# Surrogate-model predictions for materials that may not exist (not simulated directly)

| crystal | space group | system | method | remark | result |
|---|---|---|---|---|---|
| Co3Fe3Rh2 | Ibam | - | ML-DFT (r2SCAN) | - | plasma frequency ω_p 5.3 eV |
| Al2PSi(112) surface | I4/mmm | - | ML-RPBE | - | DFT-RPBE adsorption energy E_ads of H -0.1 eV |
| Al2O7Si2(100) surface | P2_1/m | from the bulk band edges | ML-hybrid DFT (HSE06) | - | ionisation energy 9.9 eV |
| boron nitride | P6_3/mmc | Be replacing B | ML-hybrid DFT (HSE06) | further charges may be stable | acceptor ionization energy (0/−1) 0.7 eV |
| tungsten | Im-3m | dilute Ag solute | ML-DFT (r2SCAN) | - | solution energy relative to the elemental solute 2.7 eV |
| orthorhombic Ti9Se2(010)/trigonal SiO2(10-11) interface, lattice match 2 | - | - | ML-r²SCAN+rVV10 with HSE06 band edges | this method failed a lab check | electron injection barrier 2.6 eV |
| Ga2GeTe(001) surface | I-42d | from the bulk band edges | ML-hybrid DFT (HSE06) | - | ionisation energy 4.7 eV |
| CsI5Li4 | Cm | - | ML-r²SCAN+rVV10 | - | CBM effective mass 0.4 m_0 |
| Mn5H21C5Br2N3 | P1 | - | ML-r²SCAN+rVV10 | - | hole effective mass m_p* 12 m_0 |
| amorphous Ga0.3Ge0.05Se0.65 | - | - | ML-r²SCAN+D3 | a learned potential made the glass | estimated bandgap energy with band tails omitted 1.7 eV |
| amorphous W72Mg28 | - | - | ML-DFT (r2SCAN) | a learned potential made the glass | mass density 13.2 g/cc |
| amorphous silicon aluminum oxynitride (Al/(Si+Al) = 0.1, N/(N+O) = 0.76) | - | - | ML-r²SCAN+rVV10 | a learned potential made the glass | energy of formation ΔE_f -1.5 eV atom⁻¹ |
| F impurity in Mo at T = 900 K | - | - | ML-DFT (r2SCAN) | - | grain boundary segregation free energy -2.6 eV |
| BeO5PV | C2/c | - | ML-r²SCAN+U and HSE06 | - | ε_s 9 |
| Se3ThTl2 | C2/m | Se vacancy defect, at the allowed chemical potentials that minimize its formation energy | ML-r²SCAN with HSE06 band edges | further charges may be stable | defect formation energy E^f for a mid-gap Fermi level 2.3 eV |
| LuHf3Be4Ge4 | Fmm2 | - | ML-DFT (r2SCAN) | - | electron-phonon resistivity at 300 K 16 μΩ cm |
| antimony | R-3m | dilute Ca solute | ML-r²SCAN+rVV10 | - | solution energy relative to the elemental solute -1.1 eV |
| R-3m RbSmSe2(10-14) on R-3c In5Cl9(01-12) | - | - | ML-r²SCAN+rVV10 | this method failed a lab check | work of interfacial separation 0.4 J m⁻² |
| Ba2InTaS6 | P21/c | - | ML-r²SCAN+rVV10 | - | G 32 GPa |
| H3ScZr2(001) surface | P4/nmm | - | ML-DFT (r2SCAN) | - | electron work function 3.4 eV |
| monolayer MoSi2N4 supported on Ti3C2Cl2 | - | - | ML-r²SCAN+rVV10 with HSE06 band edges | this method failed a lab check | electron injection barrier 1.2 eV |
| amorphous Ga0.66Sc0.34O1.5 | - | - | ML-r²SCAN+rVV10 | a learned potential made the glass | Young's modulus 119 GPa |
| Ag2HfRb2S4 | C222 | Y replacing Rb | ML-r²SCAN+rVV10 with HSE06 band edges | further charges may be stable | (+1/0) defect level above the top of the valence band 2.2 eV |
| GeMn2O8Te | Pmma | - | ML-DFT (r2SCAN) | - | clamped-ion permittivity ε_∞ computed with the r2SCAN functional 5.9 |